Surrogate-model predictions for real and hypothetical materials:

## Zn3Fe2SiS8 (P-4)
ML-DFT (r2SCAN) results
pressure coefficient of the band gap dE_g/dP: -27 meV/GPa